# ML estimates for known or invented materials

At the ML-r2SCAN level, aluminum containing dissolved indium at 650 kelvin shows a free energy of solute segregation to grain boundaries of -0.5 eV.

At the ML-r2SCAN level, Sr in Mo at 400 K shows a free energy of solute segregation to grain boundaries of -2.2 eV.